Approximate values from a learned model for materials that may not exist (not first-principles results)

1. a-As13Ga13Te74: ML-r2SCAN+D3 (remark: a learned potential made the glass) estimated bandgap energy with band tails omitted 0.9 eV
2. PtSe3 in P2/m: ML-r2SCAN+rVV10 estimated band gap 0.0 eV
3. Sc4MnGe8 in Pmm2: ML-r²SCAN B_0 82 GPa
4. Rb5B9Rh6O25 in P-4: ML-r²SCAN E_form -1.9 eV per atom
5. Ir(001)/LiCl(001) stack: ML-r2SCAN+rVV10 with HSE06 band edges n-type Schottky barrier height 4.2 eV
6. LiZnN(110) (F-43m) deposited on SnO2(100) (P42/mnm): ML-r2SCAN+rVV10 with HSE06 band edges valence band step from SnO2 to LiZnN 2.9 eV
7. Ti4Fe2Si5 in Ibam: ML-r²SCAN bare plasma frequency ω_pl 1.8 eV
8. (011)-oriented LiCr2N3 surface in Imm2: ML-r²SCAN work function φ 4.4 eV
9. ZnTiO3(0001) (R-3) deposited on Ge2ON2(010) (Cmc21): ML-r2SCAN+rVV10 with HSE06 band edges valence band step from Ge2ON2 to ZnTiO3 -0.8 eV
10. AlGaN2(000-1)/RuB2 interface: ML-r2SCAN with HSE06 band edges (remark: this method failed a lab check) n-type Schottky barrier height 1.2 eV
11. La3TaO7(001) (Cmcm) deposited on La2O3(0001) (P-3m1): ML-r2SCAN+rVV10 with HSE06 band edges valence band step from La2O3 to La3TaO7 0.0 eV
12. TiP2 in C2/c: ML-r2SCAN+rVV10 shear modulus 95 GPa
13. (100)-oriented MgCdSe2 surface in P-4m2, from the bulk band edges: ML-r²SCAN ionisation energy 6.3 eV
14. β-Al0.25In0.25Ga1.5O3/β-In0.25Ga1.75O3 on β-Al0.25Ga1.75O3(−201): an ML model of a dielectric-dependent hybrid+SOC (remark: this method failed a lab check) conduction band step from β-Al0.25In0.25Ga1.5O3 to β-In0.25Ga1.75O3 -0.2 eV
15. Ca5B4Sb5WAu2 in P4/mmm: ML-GGA-PBEsol B_0 66 GPa
16. MoIn24As7Se48 in P1: ML-r2SCAN+rVV10 B_0 25 GPa